All values below are estimates from a machine-learned model of what the named method would give, not calculations or measurements. Some random noise has been added.

Applied to an Al-on-Hf substitution paired with the Al interstitial in hafnium zirconium oxide HfZrO4 (Pc, compositionally ordered alloy), ML-estimated HSE06 gives the E_bind (isolated defects minus complex) for neutral pair from neutral constituents as 6.2 eV.
As for a Co–Ti defect pair (Co$_{i}$–Ti$_{Mo}$) in 2H-MoS$_2$ (P6$_3$/mmc, No. 194), the pair binding energy (neutral defects, isolated defects minus complex) with ML-estimated HSE06 comes out at 1.23 eV.
Estimated binding energy (isolated defects minus complex) for neutral defects for the W-Zr pair (W<sub>Hf</sub>–Zr<sub>i</sub>) in monoclinic hafnium dioxide (P2<sub>1</sub>/c, monoclinic) (ML-estimated HSE06): about 4.09 eV.
The binding energy (positive if they attract) (between neutral defects) that ML-estimated HSE06 assigns to Al on Ti's site next to interstitial Ta in anatase TiO2 (I41/amd) is about 3.5 eV.
The ML-estimated HSE06 value of the E_bind (> 0 is attractive) for neutral defects for the complex formed by Na in an interstitial position and substitutional Sn on the Sc site in C-type O₃Sc₂ is about 0.18 eV.
The entry for interstitial Ni neighboring interstitial Ni in 2H-WS$_{2}$ (P6$_{3}$/mmc, #194) records the ML-estimated HSE06 binding energy E$_{b}$ (neutral defects, energy cost of separating the pair) as 0.47 eV.
The ML-estimated HSE06 result for the binding energy (positive = bound) for neutral defects of O_i-Ag_i in θ-Al2O3 (C2/m) is about 2.8 eV.
When a Li–Ti defect pair (Li(i)–Ti(Si)) in zinc-blende CSi is treated with ML-estimated HSE06, the E_b for neutral defects (positive = bound) is 1.0 eV.
The ML-estimated HSE06 value of the pair binding energy (positive means attraction) for neutral pair from neutral constituents for Bi on O's site next to interstitial Hf in alpha-SnO (P4/nmm) is 0.6 eV.
